Properties predicted by machine learning for real and hypothetical materials (not simulated directly):

Compound & Space group & Functional & Electronic DOS g(E$_{F}$) [per eV per atom] \\
\hline
Ga$_{2}$O$_{2}$Sc$_{5}$ & Imma & ML-r2SCAN meta-GGA & 0.473 \\